Values estimated by a neural network for possibly hypothetical materials (not simulated directly)

single-layer molybdenum disulfide channel with an a-MgO$_{0.61}$N$_{0.26}$ dielectric by ML-r2SCAN with hybrid band edges (remark: a learned potential made the glass; this method failed a lab check) => CBO (barrier for electrons) 1.86 eV
4H-SiC channel with an a-Ta$_{0.6}$Lu$_{0.4}$O$_{2.1}$ dielectric by ML-r2SCAN with hybrid band edges (remark: a learned potential made the glass; this method failed a lab check) => CBO (barrier for electrons) 0.36 eV